Output of a DFT surrogate (not simulated directly)

At the ML-r²SCAN level, Ba2Zn2In (#12) shows a maximum plasma energy ħω_p of 2.74 eV. According to ML-r2SCAN+rVV10 with HSE06 band edges, tellurium dioxide (110)/SrSi6N8(110) has a conduction band step from SrSi6N8 to TeO2 of -1.01 eV. At the ML-r2SCAN+rVV10 level, Nb2AlC(0001) deposited on calcium cyanamide (01-12) shows a smallest cross-interface atomic separation of 2.20 Å. At the ML-r²SCAN level, Hf2Pd3 (#12) shows a dip reflectivity R_dip of 36.1 %. At the ML-r²SCAN level, NbCrB (#62) shows a speed of sound (longitudinal) of 8.30 km s⁻¹. At the ML-r2SCAN+U level, BaMnIO5 (#15) shows a cell volume per atom of 15.6 A^3/atom. According to ML-r2SCAN+rVV10, I-42d CdSiAs2(110) on P63/mmc AgAlO2(10-10) has a dipole-induced potential shift at the interface of 0.54 eV. At the ML-r²SCAN level, K4Na4Te3S (P4/nmm) (at 300 K) shows a lattice thermal diffusivity (D_lat) of 1.02 mm²/s.